Approximate values from a learned model for materials that may not exist (not calculations):

formula & symmetry & theory & remark & result \\
\hline
Na6MnI2Br6 & Fm-3m & ML-r2SCAN+U+rVV10 and HSE06 & - & electronic permittivity 3.01 \\
Si$_{1-x}$Ge$_x$ (x = 0.09375)/Si$_{1-x}$Ge$_x$ (x = 0.03125) heterostructure, strained to Si$_{0.75}$Ge$_{0.25}$ (001) & - & ML-HSE06 + SOC & this method failed a lab check & electron barrier from the first layer into the second -0.05 eV \\
TlMnC$_2$O$_6$ & P$\bar{1}$ & ML-r2SCAN+U & - & mean electron effective mass 8.6 electron masses \\
ZrO$_2$-SiO$_2$-Nb$_2$O$_5$ glass (25.9 mol% SiO$_2$ and 8.1 mol% Nb$_2$O$_5$, balance ZrO$_2$) & - & ML-r2SCAN+rVV10 & a learned potential made the glass & formation energy -3.34 eV/atom \\